A machine-learned model estimated all of the following values to approximate the stated functional; they are not calculations or measurements. Some random noise has been added.

For one P atom in place of a host O atom directly beside a single As atom replacing Zn in ZnO (P63mc), the neutral binding energy (referenced to the two isolated neutral defects, positive if pairing is favoured) at the ML-predicted HSE06 level of theory is 2.4 eV.
Checked the ML-predicted HSE06 neutral complex binding energy for a defect pair in Si (Fd-3m) with interstitial Pd next to Co on the Si sublattice and got about 1.7 eV.
ML-predicted r2SCAN dopant segregation energy for As occupying one Si site at the TiCu2Al/Si(110) interface (remark: an idealized interface): -0.8 eV.
[ML-predicted r2SCAN+rVV10] The relaxed work of separation (impurity left on the energetically preferred surface) for the In(101)/Co2Si-type Ni2Si(210) interface after the addition of O at 1.00 monolayer coverage (remark: this method has passed no lab check, and failed one on pairs that react) is 1.5 J/m².
Within the ML-predicted r2SCAN approximation, the energy of segregation (dopant at the optimal interface site minus dopant in the semiconductor) for Zn at a site normally held by Si at the junction of HfN and Si(110) (remark: an idealized interface) takes the value -1.08 eV.
At the ML-predicted HSE06 level, the pair binding energy (energy of the isolated neutral defects minus that of the neutral pair) for the Pd interstitial and an interstitial Fe atom in adjacent positions in the MgO (Fm-3m) lattice is 3.0 eV.
For the work of separation (relaxed, with the impurity staying on whichever surface gives the lower energy) for rock salt-type TiC(110) coated with W(110), with S at 3.8 atoms per nm² at the boundary (remark: not checked against measurements), the ML-predicted r2SCAN value is 2.6 J/m².
Going by ML-predicted HSE06, the neutral-state binding energy for Si at a site normally held by Ge adjacent to one Bi atom in place of a host Ge atom in Ge (Fd-3m) should be 0.31 eV.
Based on ML-predicted r2SCAN+rVV10, the relaxed adhesion energy (work per area to split the interface, minimized over which surface keeps the impurity) for Nb-ended aluminium diboride-type NbB2(0001) covered first with H at a coverage of 0.60 ML and then with Li(110) (remark: this method has passed no lab check, and failed one on pairs that react) is estimated at 1.9 J/m2.
At the ML-predicted HSE06 level, the binding energy (cost of moving the two defects far apart, all species neutral) for Si (Fd-3m) containing substitutional Fe and interstitial Ag as nearest neighbours is 2.39 eV.
ML-predicted HSE06 binding energy (energy released when two neutral defects form a neutral pair) for H substituting for F as a nearest neighbour of a single Br atom replacing F in fluorite CaF2: -0.04 eV.
According to ML-predicted HSE06, the neutral binding energy (referenced to the two isolated neutral defects, positive if pairing is favoured) for a complex of Fe at a site normally held by Ge and S at a site normally held by Si at nearest-neighbour separation in SiGe, ordered as zinc blende (the real alloy is random) equals about 2.1 eV.
ML-predicted HSE06 predicts the pair binding energy (energy of the isolated neutral defects minus that of the neutral pair) for a single Zn interstitial paired with the Sb_O substitutional defect at nearest-neighbour distance in CeO2 to be 1.4 eV.
With exchange and correlation described by ML-predicted r2SCAN+rVV10, the work of separation (relaxed, with the impurity staying on whichever surface gives the lower energy) for BeAl2O4(100) (olivine structure) coated with NiAl(110), with 0.19 ML of F at the boundary (remark: this method failed a lab check: a work of adhesion's change between two substrates) is 1.56 J/m2.
The ML-predicted r2SCAN functional places the relaxed adhesion energy (work per area to split the interface, minimized over which surface keeps the impurity) for LiTaO3(10-10) (lithium niobate structure) covered first with 9.9e14 atoms/cm² of H and then with Pt(001) (remark: not checked against measurements) at about 0.2 J/m2.
If you need the defect-pair binding energy (all species neutral, positive for attraction) for interstitial F directly beside the Cu_i defect in Y2O3 (Ia-3), ML-predicted HSE06 gives 4.4 eV.
ML-predicted r2SCAN interface segregation energy for one W atom in an interstitial position at the interface that Si(111) forms with Sb (remark: an idealized interface): -0.69 eV.
This section concerns Zr on the Al sublattice with substitutional F on the O site as its nearest neighbour in α-Al2O3 (remark: all defects neutral), whose pairwise binding energy in ML-predicted HSE06 is about 0.7 eV.
